Estimates, from a fitted model

Columns: ML-estimated band gap E_g [eV]; ML-estimated fusion temperature [K]; ML-estimated average atomic volume [Å³]
Cs2KBr2F: 6.87, 842, 34.5
Cu0.97Ni0.03Cr2O4: 1.72, 1852, 10.07
Cs1.56Ni1.03Ti6.97O16: 2.53, 1738, 12.72
K2Ca3(SeO3)4: 5.13, 1064, 16.49
K3ScB2O6: 5.30, 1481, 13.58
Mg2SiSe4: 3.02, 1329, 23.2
Zr0.8Sc0.2O1.9009: 5.14, 2453, 11.61
TmLaV2O8: 3.44, 1924, 13.83
Cs2Cu3Ge5Te14 (P-1): 0.57, 793, 32.5
Ga3As5BAl: 1.62, 1341, 20.6
Ba4Ge3Te5Se4: 1.31, 1209, 33.4
Ta3Ag9C4S18: 2.10, 955, 21.0
Rb2ReH9: 5.51, 595, 13.66
Mg2HfCu2Se5: 1.40, 1393, 20.9
Ca0.94Sr0.06Mg2N2: 3.23, 1719, 13.30
Lu6Hg3Pd2Se4S12: 1.32, 1425, 22.7
Gd2CuMnO6: 1.30, 1774, 11.30
Zn0.97Mg0.03S: 3.66, 1825, 19.88
Rb2HfCl6 (Fm-3m): 5.26, 1060, 29.1
Cd0.73Be0.27Te (F-43m): 2.06, 1226, 30.1
Pb0.78Sn0.22Te: 0.10, 1137, 32.9
HoH0.9O1.1: 4.22, 2027, 11.97
CsPbI0.84Br2.16 (Pnma): 2.21, 770, 40.4
Br6Sn4S: 2.63, 588, 29.8